Rough figures, taken from calculations and perturbed at random.

The approximate DFT-r2SCAN result for the unrelaxed work of separation of a-SiO₂ with a BaPt overlayer (remark: a learned potential made the glass) is about 1.59 J/m².
In the approximate DFT-r2SCAN description of a-HfO₂ with a crystalline Al₃Ta overlayer, with 4.5 interfacial O atoms per nm² (remark: a learned potential made the glass), the unrelaxed work of separation is 2.55 J/m².
According to approximate DFT-r2SCAN, the unrelaxed work of separation for a-HfO₂ with a crystalline NbRh overlayer, with 7 interfacial O atoms per nm² (remark: a learned potential made the glass) equals 3.78 J/m².
Going by approximate r²SCAN+rVV10, the unrelaxed work of separation for the HfTe₂/monolayer α-In₂Se₃ (tetrahedral In down) contact should be 0.45 J/m².
